Calculated results with some random noise added

HfZrO4 [Pc], W atom occupying a Hf site, an ordered alloy by approximate HSE06 (remark: some electrons of W_Hf(-4) may be the host's own; some electrons of W_Hf(-6) may be the host's own; W_Hf(-6) may not be converged; the host may rearrange around W_Hf(-6)) → transition level above valence band (-4/-6) 5.39 eV
4H-SiC, substitutional Sc on the Si site next to the F_C substitutional defect by approximate HSE06 → 0/-1 transition level relative to the CBM (downward) 0.28 eV
Ni, vacancy-assisted Zn on Ni sites (with V_Ni), fcc by approximate r2SCAN → energy barrier for diffusion (excluding formation) (in all three dimensions) 1.15 eV
α-Al2O3, Ca on the Al sublattice immediately neighbouring F occupying one O site by approximate HSE06 → binding energy (positive if they attract) (Ca_Al(-1) + F_O(+1) → Ca_Al–F_O(0)) 1.14 eV
bixbyite Y2O3, Zr at a site normally held by Y directly beside one Si atom in place of a host Y atom by approximate HSE06 → ε(0/-1) referenced to the valence band edge 5.39 eV
monoclinic HfO2, complex of calcium at a hafnium site and a Nb_Hf substitution by approximate HSE06 → -1/-2 thermodynamic level below the CBM 1.34 eV
La2O3 [P-3m1], Pt interstitial, q = +2, hexagonal by approximate r2SCAN → migration barrier (within the (0 0 1) plane) 1.98 eV
α-GaN, first-neighbour pair formed by S on the N sublattice and a single Fe atom replacing Ga by approximate HSE06 → +1/0 transition level relative to the CBM (downward) 0.94 eV
zinc-blende GaAs, nearest-neighbor pair of a hydrogen atom at an interstitial site and the arsenic vacancy by approximate HSE06 (remark: v_As–H_i(-2) can rearrange into a lower defect; v_As–H_i can rearrange into a lower defect; v_As can rearrange into a lower defect) → stabilization energy of the pair in v_As(-1) + H_i(-1) → v_As–H_i(-2) 1.48 eV
alpha-quartz SiO2 [P3221], arsenic on the silicon site next to a fluorine interstitial by approximate HSE06 (remark: F_i(+1) can rearrange into a lower defect; F_i can rearrange into a lower defect) → complex binding energy with E_F at the valence band's top -0.84 eV
hafnon (HfSiO4), complex of a F_O substitution and substitutional Si on the Hf sublattice by approximate HSE06 → transition level for 0/-1 relative to the VBM 5.13 eV
2H-MoS2 [P63/mmc], nearest-neighbor pair of a Ti_Mo substitution and P in place of one S atom by approximate HSE06 → Fermi-level-dependent binding energy at the valence band's top -0.05 eV
tetragonal SrTiO3 [I4/mcm], complex of substitutional F on the O sublattice and a Sc_Ti substitution by approximate HSE06 (remark: sensitive to the host's soft mode; the perfect host can distort, which the reference lacks) → binding energy (positive if they attract) (between neutral defects) 3.1 eV
silicon, nearest-neighbor pair of a vacant silicon site and selenium replacing a silicon atom by approximate HSE06 → complex binding energy, Se_Si(0) + v_Si(-1) → Se_Si–v_Si(-1) 2.69 eV
rutile GeO2, nearest-neighbour pair of a single F atom replacing O and F at a site normally held by O by approximate HSE06 → binding energy for E_F pinned at the valence band's top -0.2 eV
bulk 2H-WSe2, one O atom in place of a host Se atom paired with the W monovacancy at nearest-neighbour distance by approximate HSE06 → binding energy for all-neutral constituents 0.46 eV
monoclinic Ga2O3, single S atom replacing O as a nearest neighbour of an interstitial O atom by approximate HSE06 → binding energy (attraction positive) for S_O(0) + O_i(-2) → S_O–O_i(-2) -0.46 eV
β-Si3N4, complex of a H atom at an interstitial site and a H interstitial by approximate HSE06 → binding energy, neutral complex from neutral partners 4.4 eV
m-ZrO2, substitutional Mg on the Zr sublattice beside a Hf atom occupying a Zr site by approximate HSE06 → binding energy with the Fermi level at the conduction band's bottom -0.25 eV
InGaZnO4 [P2/m], complex of substitutional magnesium on the zinc sublattice and silicon substituting for gallium, an ordered alloy by approximate HSE06 → binding energy for Mg_Zn(0) + Si_Ga(+1) → Mg_Zn–Si_Ga(+1) -0.23 eV
MgO [Fm-3m], N on O's site by approximate HSE06 (remark: N_O(+4) may not be converged) → CBM-referenced depth of ε(+4/+3) 6.67 eV
orthorhombic Si2N2O, F substituting for O paired with P at a Si site by approximate HSE06 → +2/+1 ionization level above the VBM 2.03 eV
wurtzite AlN, Hf on the Al sublattice and the Hf_Al substitutional defect side by side by approximate HSE06 → -1/-2 level relative to the VBM 5.46 eV
cubic BAs, 1NN complex of a vacant As site with the Si_As substitutional defect by approximate HSE06 (remark: Si_As–v_As(0) can rearrange into a lower defect; Si_As–v_As(-1) can rearrange into a lower defect) → 0/-1 level below the conduction band minimum 1.32 eV
zinc-blende AlAs, V_As defect paired with the C-on-As substitution at nearest-neighbour distance by approximate HSE06 → binding energy with the Fermi level at mid-gap 0.57 eV
wurtzite BeO, 1NN complex of H at an interstitial site with F occupying one O site by approximate HSE06 → binding energy in the neutral charge state 4.98 eV
bulk hexagonal BN, vacant B site next to an extra, interstitial H atom by approximate HSE06 → position of the -1/-2 level above the VBM 3.42 eV
GaSb [F-43m], interstitial Ni atom [0], zinc-blende by approximate r2SCAN → rate-limiting migration barrier (in all three dimensions) 0.92 eV
Rh, Nb_Rh–V_Rh pair, fcc by approximate r2SCAN → hopping barrier for long-range diffusion (in all three dimensions) 1.97 eV